MgHfZrCu in P4mm, (101) surface by ML-RPBE -> RPBE ΔE_ads(*H) -0.8 eV
MnCd2In4Sn2 in C2/m, (11-1) surface by ML-RPBE -> RPBE ΔE_ads(*O) 0.4 eV
RuCoO4 (110) in I41md by ML-RPBE -> RPBE ΔE_ads(*S) 0.3 eV
BaMg4Si2 in Cmmm, (201) surface by ML-RPBE -> RPBE ΔE_ads(*C) 3.0 eV
LaPt2Ga3 in Cmcm, (100) surface by ML-BEEF-vdW, on RPBE's structures -> ΔE_ads of O* (DFT, BEEF-vdW) -1.6 eV
Nb4UC4 (130) in I4/m by an ML model of the study of adsorption in HSE06 (starting from r2SCAN's structures) -> ΔE_ads(CO) at the HSE06 level -2.6 eV
GaPt2Mg (103) in P4/mmm by ML-r²SCAN -> H adsorption energy (r2SCAN) -0.5 eV
In2Cu4MnTi6 (103) in I4/mmm by ML-RPBE -> RPBE ΔE_ads(*N) -2.4 eV
Zn17ZrY (01-15) in R3m by ML-RPBE -> RPBE-calculated adsorption energy E_ads for CO -1.1 eV
RbNb2GePbO8 in Pm, (010) surface by ML-RPBE -> RPBE ΔE_ads(*Cl) -1.0 eV
SnVMo2 (11-20) in P-3 by ML-RPBE -> RPBE-calculated adsorption energy E_ads for CO -1.9 eV
Ga4PtRu2 (112) in I4/mmm by an ML model of the study of adsorption in HSE06 (starting from r2SCAN+rVV10's structures) -> ΔE_ads(CO) at the HSE06 level -2.1 eV
CdPt2Gd2 (101) in P4/mbm by an ML model of the study of adsorption in HSE06 (starting from r2SCAN's structures) -> E_ads(F) from HSE06 -2.2 eV
Na3Sc2InSe6 in C2/m, (10-1) surface by an ML model of the study of adsorption in HSE06+D4 (starting from r2SCAN's structures) -> HSE06-D4 adsorption energy of CO -0.6 eV
Rh5Fe3 (221) in Cmmm by an ML model of the study of adsorption in HSE06 (starting from r2SCAN's structures) -> ΔE_ads(CO) at the HSE06 level -2.1 eV
GaAu4Ag2 (001) in C2/m by ML-RPBE -> RPBE ΔE_ads(*S) 0.0 eV
Pb7In (111) in Fm-3m by ML-RPBE -> RPBE-calculated adsorption energy E_ads for CO 0.0 eV
In4Ni5Co2Sb4 (11-3) in C2/m by an ML model of the study of adsorption in HSE06+D4 (starting from r2SCAN's structures) -> HSE06-D4 adsorption energy of H2O -0.6 eV
Zr12Au4C9Bi6 (0001) in P-31m by an ML model of the study of adsorption in HSE06+D4 (starting from r2SCAN's structures) -> HSE06-D4 adsorption energy of CO -0.3 eV
Al9Co10Mn (210) in I4/m by ML-RPBE -> RPBE-calculated adsorption energy E_ads for NH2 -0.4 eV
ordered Hf1.5Zr0.5Si (11-22) in P6/mmm by an ML model of the study of adsorption in HSE06 (starting from r2SCAN's structures) -> E_ads(O) from HSE06 -3.5 eV
BeMg3Te4 (001) in I-42m by ML-RPBE -> RPBE-calculated adsorption energy E_ads for CO -0.3 eV
SrGe4Se8 (0001) in R-3m by ML-RPBE -> RPBE-calculated adsorption energy E_ads for OH 0.3 eV
Pd3Co (0001) in R-3m by ML-RPBE -> RPBE ΔE_ads(*H) -0.3 eV